Estimates for ideal, clean interfaces

Task: estimate the ML-estimated r2SCAN+rVV10 result for Nb3Sn(100) on top of MoO3(100) (remark: this method failed a lab check: work of separation).
Answer: work of separation 3.2 J/m²